According to ML-r2SCAN+rVV10, RbCl(100) grown on AlF₃(01-12), lattice match 3 (remark: this method failed a lab check) has a work of separation of 0.29 J/m².
At the ML-r2SCAN+rVV10 level, Ir₃Si₄(100) grown on LuPO₄(100) (remark: this method failed a lab check) shows a work of separation of 1.00 J/m².
According to ML-r2SCAN+rVV10, NdNbO₄(110) grown on trigonal SiO₂(10-11), lattice match 2 (remark: this method failed a lab check) has a work of separation of 2.41 J/m².
According to ML-r2SCAN+rVV10, hexagonal BN(0001) grown on chalcopyrite CuTlSe₂(101) (remark: this method failed a lab check) has a work of separation of 0.23 J/m².
At the ML-r2SCAN+rVV10 level, P-3m1 SnS2(0001) on 4H SiC(10-10) (remark: this method failed a lab check) shows a work of separation of 1.24 J/m².
According to ML-r2SCAN+rVV10, AuSn₄(110) grown on SrTiO₃(100), lattice match 4 (remark: this method failed a lab check) has a work of separation of 0.68 J/m².
According to ML-r2SCAN+rVV10, RuSb₂(101) grown on BeS(110), lattice match 3 (remark: this method failed a lab check) has a work of separation of 0.50 J/m².
According to ML-r2SCAN+rVV10, CuCl(100) grown on LiCl(100) (remark: this method failed a lab check) has a work of separation of 0.31 J/m².
According to ML-r2SCAN+rVV10, Co₂Si(001) grown on 4H SiC(11-20) (remark: this method failed a lab check) has a work of separation of 3.28 J/m².
According to ML-r2SCAN+rVV10, Pnnm FeP2(101) on Pmc21 AlGaN2(100) [wurtzite (11-20)] (remark: this method failed a lab check) has a work of separation of 2.51 J/m².
At the ML-r2SCAN+rVV10 level, MgIn₂S₄(100) grown on trigonal SiO₂(10-11), lattice match 2 (remark: this method failed a lab check) shows a work of separation of 2.13 J/m².
At the ML-r2SCAN+rVV10 level, TaNi₂(001) grown on BaB₂Se₆(001) (remark: this method failed a lab check) shows a work of separation of 1.96 J/m².